Calculated results with some random noise added

corundum (Al2O3), nearest-neighbor pair of interstitial H and Si in place of one Al atom by approximate HSE06 => ε(0/-1) above the valence band maximum 6.24 eV
diamond (C), interstitial C and the S-on-C substitution side by side by approximate HSE06 (remark: the host may rearrange around S_C–C_i(0); the host may rearrange around S_C–C_i(-1)) => 0/-1 level relative to the VBM 4.46 eV
silicon, Al_Si substitutional defect and interstitial C side by side by approximate HSE06 (remark: Al_Si–C_i(+1) can rearrange into a lower defect; Al_Si–C_i can rearrange into a lower defect) => stabilization energy of the pair in Al_Si(-1) + C_i(+1) + h⁺ → Al_Si–C_i(+1) 1.02 eV
rhombohedral LaAlO3, fluorine in place of one oxygen atom paired with substitutional nitrogen on the oxygen sublattice by approximate HSE06 => ε(+5/+4) above the valence band maximum 0.83 eV
Ge [Fd-3m], 0 state of Ru_int, diamond-cubic, unpaired electrons: 2 by approximate HSE06 => migration barrier (in all three dimensions) 0.51 eV
4H-SiC, nearest-neighbor pair of a F_i interstitial and a C interstitial by approximate HSE06 => complex binding energy for total charge -1 0.85 eV
bulk 2H-WSe2, single P atom replacing Se paired with substitutional Ta on the W site at nearest-neighbour distance by approximate HSE06 => binding energy (positive if they attract) (Fermi level at mid-gap) -0.6 eV
zinc-blende InP [F-43m], Be atom occupying an In site paired with a P vacancy by approximate HSE06 => binding energy associated with Be_In(-1) + v_P(+3) → Be_In–v_P(+2) 1.15 eV
crystalline InGaZnO4, with Ga and Zn ordered in rows, Al occupying one Ga site next to the N_O substitutional defect by approximate HSE06 => binding energy of the -1 complex -0.53 eV
beta-Si3N4 [P63/m], C_N-V_N complex by approximate HSE06 => defect-pair binding energy for C_N(-1) + v_N(-2) → C_N–v_N(-3) -1.03 eV
TiO2 [I41/amd], interstitial N diffusion, anatase, charge +3 by approximate r2SCAN => hopping barrier for long-range diffusion (in all three dimensions) 2.13 eV
cubic BN, first-neighbour pair formed by substitutional Si on the B site and Si at a site normally held by B by approximate HSE06 => fixed-charge binding energy for Si_B(-1) + Si_B(+1) → Si_B–Si_B(0) 1.92 eV
beta-Ga2O3, complex of a single Fe atom replacing Ga and the Li_i defect at nearest-neighbour separation by approximate HSE06 => complex binding energy with E_F at mid-gap 0.28 eV
zinc-blende CdTe, Ta(i) in charge state +2, unpaired electrons: 3 by approximate r2SCAN (remark: The search reached its limit of time before it had tried every likely hop, so a lower path is likelier than usual; If the spin changes on the way, to 1 unpaired electrons, the barrier in r2SCAN could be as low as 0.87 eV) => migration barrier (in all three dimensions) 1.06 eV
monoclinic HfO2, interstitially diffusing P with charge +5 by approximate HSE06 => migration barrier (within the (1 0 0) plane) 2.49 eV
zinc-blende SiGe, one C atom in place of a host Si atom paired with the Si vacancy at nearest-neighbour distance, an ordered alloy by approximate HSE06 (remark: C_Si–v_Si(+2) can rearrange into a lower defect; C_Si–v_Si can rearrange into a lower defect; at or just beyond a band edge in HSE06) => position of the +2/+1 level above the VBM 0.03 eV